Machine-learning estimates, not calculations

## wurtzite BeO [P63mc], F on O's site next to Re on Be's site
ML-HSE06 hybrid DFT results
binding energy Eb (EF = Ev + Eg/2, energy released on pairing): -0.57 eV